Estimated by a model fitted to DFT

At the ML-estimated HSE06 level, Hf_In-Na_In in c-In2O3 shows a pair binding energy (energy cost of separating the pair) for Hf_In^+ + Na_In^- -> (Hf_In-Na_In)^0 of 0.69 eV.